{"compound": "TaV4AsN2O12", "space_group": "Pa-3, #205", "method": "ML-r2SCAN meta-GGA", "Frohlich constant for electrons": 2.8}
{"compound": "Ba2SnS4", "space_group": "R-3, #148", "method": "ML-r2SCAN+rVV10 and r2SCAN", "Frohlich constant for electrons": 2.4}
{"compound": "KRb2CrNiBrO9", "space_group": "P-1, #2", "method": "ML-r2SCAN meta-GGA", "Frohlich constant for electrons": 13}
{"compound": "SrMg2Sc2N4", "space_group": "Cm, #8", "method": "ML-r2SCAN meta-GGA", "Frohlich constant for electrons": 1.7}
{"compound": "Sn4SeSO6", "space_group": "P-3m1, #164", "method": "ML-r2SCAN+rVV10 and r2SCAN", "Frohlich constant for electrons": 1.5}
{"compound": "CrO3", "space_group": "Cmcm, #63", "method": "ML-r2SCAN meta-GGA", "Frohlich constant for electrons": 2.4}
{"compound": "SrSn(SbO4)2", "space_group": "C2/m", "method": "ML-r2SCAN meta-GGA", "Frohlich constant for electrons": 2.2}
{"compound": "EuAl35ON35", "space_group": "P3m1, #156", "method": "ML-r2SCAN meta-GGA", "Frohlich constant for electrons": 1.1}
{"compound": "Sr4PtTi3O12", "space_group": "P-1, #2", "method": "ML-r2SCAN meta-GGA", "Frohlich constant for electrons": 1.7}
{"compound": "ZnMo2O7", "space_group": "P21, #4", "method": "ML-r2SCAN meta-GGA", "Frohlich constant for electrons": 8}
{"compound": "Sc4Ti3O12", "space_group": "Pbcm, #57", "method": "ML-r2SCAN meta-GGA", "Frohlich constant for electrons": 4}
{"compound": "Y3MgBiO3", "space_group": "P21, #4", "method": "ML-r2SCAN+rVV10 and r2SCAN", "Frohlich constant for electrons": 1.2}